Approximate values: calculated results with some random noise added.

The approximate HSE06 value of the metastable E_c − ε(+/2+) for a pair made of F substituting for C and vanadium substituting for Si in 4H-SiC (No. 186) is about 1.95 eV.
In approximate r2SCAN (VASP, relaxed), the electron injection barrier shift associated with substitutional Ga on Ge site 4, coordinated by 2 Ti, 1 Ge and 2 Si, in atomic layer 1 of the Si0.5Ge0.5/amorphous Ti0.33(Si,Ge)0.67 interface (sample 4) is about 0.01 eV.
In the approximate r2SCAN+rVV10 with HSE06 band edges description of SnSe on MoSeS (remark: this method failed a lab check: barrier for holes), the valence band offset (MoSeS relative to SnSe) is about -1.1 eV.
For reference, the approximate r2SCAN+rVV10 with HSE06 band edges Schottky barrier Φ_n for I4/m Ti5Te4(110) on P4mm BaTiO3(210) (remark: this method failed a lab check: a barrier's change between two metals on one substrate) is 0.3 eV.
The predicted metastable ε(0/+) − E_v for N on O's site next to Si on In's site in bixbyite In2O3 (Ia-3), using approximate r²SCAN, is 0.9 eV.
For F-43m ScAuSn(110) grown on Pnma Sb2S3(100), approximate r2SCAN+rVV10 with HSE06 band edges gives the conduction band offset (ScAuSn relative to Sb2S3) as about -0.5 eV.
If you need the energy change on moving the impurity from the main interface site to the Al site in the second atomic layer of Al0.25Ga0.75As for the Mg-for-Al or Mg-for-Ga substitution at the heterointerface of Al0.25Ga0.75As on (001)-oriented GaAs (1.56×10¹⁴ cm⁻²), approximate r²SCAN gives 0.07 eV.
In the case of a pair made of N substituting for P and a missing Ga atom in zinc-blende GaP (No. 216) (remark: N_P–v_Ga can rearrange into a lower defect), the ε(2-/-) − E_v from approximate HSE06 is about 1.61 eV.
For C on O's site next to interstitial K in α-quartz SiO2 (P3221), we find the approximate HSE06 ε(0/+) − E_v to be about 3.7 eV.
The table lists the approximate HSE06+SOC valence band offset (Cd0.375Mg0.625S0.1875Te0.8125 relative to CdTe) for the Cd0.375Mg0.625S0.1875Te0.8125/CdTe heterojunction on CdTe(001) as about -0.4 eV.
Evaluating the valence band offset (Al0.25Ga0.75N relative to Al0.5Ga0.5N) for the Al0.25Ga0.75N/Al0.5Ga0.5N heterojunction on AlN(0001) (remark: this method failed a lab check: barrier for holes) with approximate HSE06+SOC gives about 0.29 eV.
In this work, the binding energy E_b for neutral pair from neutral constituents (isolated defects minus complex) for Al on Ti's site next to F on O's site in rutile TiO2 (P42/mnm) (remark: sensitive to the host's soft mode) at the approximate HSE06 level is about 2.90 eV.
The approximate HSE06 result for the three-dimensional migration energy of interstitial Ru (Ru_i) diffusion in bixbyite In2O3 (No. 206, q=+4, unpaired electrons: 2) (remark: The lowest form's or the saddle's largest moves, in the smaller cell and then in HSE06, add up to over 0.8 Å, so HSE06's value is less sure) is 1.83 eV.
With exchange and correlation described by approximate r2SCAN+rVV10, the work per unit area to rigidly separate the interface for the Al(110)/1L-α-In2Se3 (octahedral In down) junction (remark: the sheet didn't stay whole) is 1.88 J m⁻².
The approximate HSE06+SOC functional places the conduction band offset (Al0.25Ga0.75As0.25Sb0.75 relative to InAs0.75P0.125Sb0.125) for the InAs0.75P0.125Sb0.125/Al0.25Ga0.75As0.25Sb0.75 heterojunction on GaAs0.25Sb0.75(110) at 0.8 eV.
Density functional theory with approximate r2SCAN (VASP, relaxed) puts the electron injection barrier shift for the C-on-Si substitution with 3 Ni and 2 Si neighbours in the film of the a-Ni0.50Si0.50-on-Si contact (site 3, sample 3) at about -0.04 eV.
Estimated binding energy E_b for neutral pair from neutral constituents (isolated defects minus complex) for a pair made of Lu substituting for Hf and Lu substituting for Hf in m-HfO2 (remark: the host may rearrange around Lu_Hf–Lu_Hf(0)) (approximate HSE06): about 1.0 eV.
With approximate r2SCAN (VASP, unrelaxed), the segregation energy ΔE_seg vs. bulk for a-Ti0.50Si0.50/Si interface model 20 with Se_Si in plane 1 (site 1, 4 Si in the first shell) is about -0.97 eV.
